Surrogate-model predictions

Compound & Space group & System & Theory & Remark & Result \\
\hline
zinc-blende InP & - & As replacing an In atom paired with Si substituting for In & ML-estimated HSE06 & shallow levels aren't counted & thermodynamic charge transition level (+2/+1) from the valence band 0.54 eV \\
α-Ge & - & S occupying one Ge site directly beside the Co interstitial & estimated HSE06 & - & binding energy (Fermi level at the valence band's top) -0.01 eV \\
4H-SiC & - & F on C's site next to Mg on Si's site & estimated HSE06 & - & binding energy (positive if they attract) (Fermi level at mid-gap) 3.4 eV \\
2H-AlN & - & Ti occupying one Al site paired with interstitial Li at nearest-neighbour distance & ML-estimated HSE06 & shallow levels aren't counted & transition level below conduction band (0/-1) 0.08 eV \\
GaAs & F-43m & C migration by the vacancy mechanism, zinc-blende, on As's site, paired with a vacancy of As, charge 0 & estimated r2SCAN & - & long-range migration barrier 2.57 eV \\
monoclinic HfO2 & - & 1NN complex of the Al_Hf substitutional defect with the Sr_Hf substitutional defect & estimated HSE06 & - & neutral-state association energy 1.73 eV \\
2H-MoS2 & P63/mmc & substitutional Y on the Mo sublattice next to interstitial Cr & ML-estimated HSE06 & - & E_B (neutral) 3.38 eV \\
diamond cubic Si & - & nearest-neighbor pair of Pt in place of one Si atom and a Pd atom occupying a Si site & estimated HSE06 & shallow levels aren't counted & transition level above valence band (+2/+1) 0.06 eV \\
cubic BN & - & nearest-neighbor pair of Ta replacing a B atom and O on the N site & ML-estimated HSE06 & shallow levels aren't counted & transition level above valence band (0/-1) 4.9 eV \\
HfZrO4 & Pc & complex of B in place of one Zr atom and interstitial Li, an ordered alloy & ML-predicted HSE06 & - & binding energy evaluated at the host's own trapped hole's level 0.85 eV \\
CuAu-type InGaAs2 & - & vacancy of In next to interstitial Li, an ordered alloy & ML-predicted HSE06 & shallow levels aren't counted & ε(0/-1) above the valence band maximum 0.08 eV \\
SiGe, ordered as zinc blende (the real alloy is random) & - & P substituting for Ge next to W on the Ge site & estimated HSE06 & - & binding energy of the +3 complex -0.6 eV \\
wurtzite GaN & - & V_Ga-O_i complex & ML-HSE06 & - & defect-pair binding energy for v_Ga(-1) + O_i(0) → v_Ga–O_i(-1) 2.2 eV \\
theta-Al2O3 & C2/m & Be atom at an interstitial site beside Cl at an O site & ML-estimated HSE06 & - & binding energy evaluated at the conduction band's bottom 0.6 eV \\
zinc-blende CdTe & - & Cu interstitial and Si on the Cd sublattice side by side & ML-predicted HSE06 & shallow levels aren't counted & (+3/+1) level measured from the valence band maximum 0.82 eV \\
anatase TiO2 & - & complex of niobium on the titanium site and a Si_Ti substitution & estimated HSE06 & shallow levels aren't counted & +2/+1 thermodynamic level (from VBM) 0.59 eV \\